Estimates for ideal, clean interfaces

ML-r2SCAN+rVV10 gives Co2FeAl(110) on top of ScAlN2(010) [wurtzite (10-10)] (remark: this method failed a lab check: work of separation) a work of separation of 1.8 J/m².
ML-r2SCAN+rVV10 predicts that Pnma Ir2Si(010) on R-3m Ti5Al2C3(0001) has a work of separation of 5.68 J/m².
ML-r2SCAN+rVV10 predicts that Fm-3m Na2Te(110) on I4/mmm Ba2PbO4(001) has a work of separation of 0.46 J/m².
ML-r2SCAN+rVV10 gives Rh(100) on top of Ti2AlN(0001) a work of separation of 6.71 J/m².
ML-r2SCAN+rVV10 gives CsAuCl3(112) on top of DyCl3(021) a work of separation of 0.16 J/m².
ML-r2SCAN+rVV10 predicts that Fm-3m Pt(110) on Fm-3m Pb(110) has a work of separation of 2.94 J/m².
ML-r2SCAN+rVV10 gives Pm-3m TiRu(111) on P6/mmm NdGa2(0001) a work of separation of 4.33 J/m².
ML-r2SCAN+rVV10 predicts that Ni3P(100) on top of RbO(001) (remark: this method failed a lab check: work of separation) has a work of separation of 0.53 J/m².